# Values estimated by a neural network for known or invented materials

Formula, Symmetry, Functional, G [GPa]
Mn4Cu21Ag28Ir3, P-6, ML-DFT-r2SCAN, 39